Estimates, from a fitted model

NaTa2Cl11, ML-estimated enthalpy of formation: -1.6 eV per atom (RT)
GeBr, ML-estimated enthalpy of formation: -0.38 eV per atom (RT)